Estimates, from a fitted model

Columns: ML-estimated band gap [eV]; ML-estimated heat of formation [eV/atom]; ML-estimated Debye temperature [K]; ML-estimated melting point [K]
La₄GaScS₉: 2.30 -2.17 293 1700
Sr₄Zn₃Sn₃B₂S₁₆: 2.81 -1.17 266 1200
BaSrMg₀.₄Be₀.₆P₂: 1.49 -1.09 297 1600
Mg₆Ga₂SnSe₅.₅S₅.₅: 2.52 -1.22 267 1300
Rb₂SrPt₂C₈N₈: 4.10 -0.18 184 720
MnAsS3: 2.10 -0.53 251 930
GaSb0.93As0.07: 0.66 -0.22 275 960
CsSrAsS₄: 2.87 -1.19 184 1000
diholmium triselenide [P2₁/m, no. 11]: 1.92 -2.10 227 1900
K₁₂Be₈Te₃O₂₀: 4.24 -2.20 348 1200
BaGdFe₀.₆Cu₀.₄Se₃: 1.20 -1.71 217 1500
Sr2ZnO2Br2: 3.55 -2.52 268 1300
LiLaSn2Se3S3: 1.36 -1.12 229 1100
Ba₄Al₂Te₂Se₅: 2.43 -1.82 190 1500
SrIrS₃: 1.07 -1.14 260 1500
CaCoSO: 1.68 -1.85 335 1700
CoTa₁.₈Nb₀.₂O₅.₈₅N₀.₁ [P4₂/mnm, no. 136]: 2.98 -2.66 469 1900
Sr₃Bi₀.₆As₀.₄N: 0.91 -1.05 280 1700
Sn₀.₄Ca₀.₆Se: 1.43 -1.47 249 1400
Cs₀.₃Rb₀.₇TbSe₂: 2.90 -1.97 210 1700
Gd₀.₉₃Sc₁.₀₇O₃: 5.86 -3.89 518 2500
Cu₂GeSe₂.₆S₀.₄: 1.01 -0.30 254 960
Ba₃.₆Sr₀.₄GaSbO₈: 3.73 -2.72 345 1800
K3Ta2InS11 [Cc]: 2.25 -1.02 196 1000
SrEu2O4: 3.54 -3.34 359 2300
CsCaAsS₄: 2.79 -1.16 197 1000
Cd₂ClO [Pna2₁, no. 33]: 2.77 -1.18 204 1100
Sr₃Cr₂Ge₂.₂C₀.₈O₁₂: 3.02 -2.56 476 1800
K₀.₉₄Cs₀.₀₆MnSb: 0.86 -0.44 202 1200
ordered Mg₀.₂Hg₀.₈Se: 0.57 -0.45 155 1100
MnFeN2: 0.41 -0.34 507 1600
Sn₀.₀₃Ge₀.₉₇Se: 1.13 -0.28 219 840